Machine-learning estimates, not calculations

- cubic Laves phase MgCu2(100) on an orthorhombic Na3AgO2(001) substrate: ML-predicted r2SCAN+rVV10 (remark: this method failed a lab check: work of separation) ideal work of separation 1.24 J/m^2
- cubic NdSe(100) on a cubic BaO(100) substrate: ML-predicted r2SCAN+rVV10 (remark: this method failed a lab check: work of separation) ideal work of separation 0.79 J/m^2
- β-Co(110) on an orthorhombic Cu2SnTe3(101) substrate: ML-predicted r2SCAN+rVV10 ideal work of separation 2.18 J/m^2
- hexagonal SrCuAs(10-12) on a rhombohedral RbPrSe2(0001) substrate: ML-predicted r2SCAN+rVV10 ideal work of separation 0.4 J/m^2
- tetragonal Ta2Se(001) on a L12 TmIn3(111) substrate: ML-predicted r2SCAN+rVV10 ideal work of separation 0.72 J/m^2
- tetragonal Ta2Ni(110) on a trigonal Sc2C(01-11) substrate: ML-predicted r2SCAN+rVV10 ideal work of separation 3.48 J/m^2
- hexagonal AuSn(10-11) on a tetragonal K2PtCl4(201) substrate: ML-predicted r2SCAN+rVV10 (remark: this method failed a lab check: work of separation) ideal work of separation 0.32 J/m^2
- hexagonal MoC(11-20) on a L12 Ni3Si(110) substrate: ML-predicted r2SCAN+rVV10 ideal work of separation 4.56 J/m^2
- Fdd2 Y3Ge5(011) on Fm-3m Ir2P(110): ML-predicted r2SCAN+rVV10 ideal work of separation 2.91 J/m^2
- hexagonal Nb2AlC(0001) on a SiC(111)B (F-43m) substrate: ML-predicted r2SCAN+rVV10 (remark: this method failed a lab check: work of separation) ideal work of separation 5.86 J/m^2
- interface between CuZn(110) and fluorite-type BaF2(110): ML-predicted r2SCAN+rVV10 (remark: this method failed a lab check: a work of adhesion's change between two substrates) ideal work of separation 0.38 J/m^2
- tetragonal Ir3Si(101) on an orthorhombic WP2(010) substrate: ML-predicted r2SCAN+rVV10 ideal work of separation 3.17 J/m^2